SeOCl2 [Cm] / ML-r2SCAN with spin–orbit coupling / energy separation of the spin-split valence bands: 3.6 meV
KCs2ZnF5 [Immm] / ML-r2SCAN with spin–orbit coupling / energy separation of the spin-split valence bands: 0.0 meV
La3SiN3Te2 [No. 148] / ML-r2SCAN with spin–orbit coupling / energy separation of the spin-split valence bands: 0.0 meV
Ce2N2O [No. 139] / ML-r2SCAN with spin–orbit coupling / energy separation of the spin-split valence bands: 0.0 meV
Rb3MgGa2HgCl13 [No. 2] / ML-r2SCAN with spin–orbit coupling / energy separation of the spin-split valence bands: 0.0 meV
La3Y3Al2S12 [No. 1] / ML-r2SCAN with spin–orbit coupling / energy separation of the spin-split valence bands: 0.4 meV
Ca2CuSi2Ge2P5 [P-1] / ML-r2SCAN with spin–orbit coupling / energy separation of the spin-split valence bands: 0.0 meV
K4Sn3GeBi4Te12 [No. 8] / ML-r2SCAN with spin–orbit coupling / energy separation of the spin-split valence bands: 79.4 meV
MgLu2Te4 [No. 166] / ML-r2SCAN with spin–orbit coupling / energy separation of the spin-split valence bands: 0.0 meV
Ac2OS2 [No. 164] / ML-r2SCAN with spin–orbit coupling / energy separation of the spin-split valence bands: 0.0 meV
Rb2NaSrCl5 [No. 36] / ML-r2SCAN with spin–orbit coupling / energy separation of the spin-split valence bands: 0.9 meV
C11F12O4 [Cc] / ML-r2SCAN with spin–orbit coupling / energy separation of the spin-split valence bands: 0.0 meV
Cs4V2S11 [No. 29] / ML-r2SCAN with spin–orbit coupling / energy separation of the spin-split valence bands: 0.4 meV
Ag2SnF6 [P42/mnm] / ML-r2SCAN with spin–orbit coupling / energy separation of the spin-split valence bands: 0.0 meV
Cs14Cd2O9 [No. 147] / ML-r2SCAN with spin–orbit coupling / energy separation of the spin-split valence bands: 0.0 meV
LiBa4CuO4(VO3)2 [No. 121] / ML-r2SCAN with spin–orbit coupling / energy separation of the spin-split valence bands: 0.1 meV
C6H4TaN6O8Zn2 [No. 121] / ML-r2SCAN with spin–orbit coupling / energy separation of the spin-split valence bands: 0.0 meV
Cs2Ga2P2S9 [No. 31] / ML-r2SCAN with spin–orbit coupling / energy separation of the spin-split valence bands: 0.1 meV
LiSr4CuO4(CO3)2 [No. 167] / ML-r2SCAN with spin–orbit coupling / energy separation of the spin-split valence bands: 0.0 meV
C4H18Bi2O9P2 [P-1] / ML-r2SCAN with spin–orbit coupling / energy separation of the spin-split valence bands: 0.0 meV
Mg4Te3Se [No. 25] / ML-r2SCAN with spin–orbit coupling / energy separation of the spin-split valence bands: 0.0 meV
KBiMgSe3 [P21/m] / ML-r2SCAN with spin–orbit coupling / energy separation of the spin-split valence bands: 0.0 meV
C18H28Br2O2 [No. 2] / ML-r2SCAN with spin–orbit coupling / energy separation of the spin-split valence bands: 0.0 meV
SrThBr6 [P-3m1] / ML-r2SCAN with spin–orbit coupling / energy separation of the spin-split valence bands: 0.0 meV
Zn5Si2O8F2 [P63mc] / ML-r2SCAN with spin–orbit coupling / energy separation of the spin-split valence bands: 0.0 meV
KHAs2O6 [No. 14] / ML-r2SCAN with spin–orbit coupling / energy separation of the spin-split valence bands: 0.0 meV
LuBe3As3 [No. 148] / ML-r2SCAN with spin–orbit coupling / energy separation of the spin-split valence bands: 0.0 meV
Ni10VO4(PO4)5F2 [No. 3] / ML-r2SCAN with spin–orbit coupling / energy separation of the spin-split valence bands: 0.0 meV
BPI6 [No. 62] / ML-r2SCAN with spin–orbit coupling / energy separation of the spin-split valence bands: 0.0 meV
BYF [No. 8] / ML-r2SCAN with spin–orbit coupling / energy separation of the spin-split valence bands: 2.3 meV
Ca2NdNbO6 [Pc] / ML-r2SCAN with spin–orbit coupling / energy separation of the spin-split valence bands: 0.6 meV
K2HfMgS3O [P2/m] / ML-r2SCAN with spin–orbit coupling / energy separation of the spin-split valence bands: 0.0 meV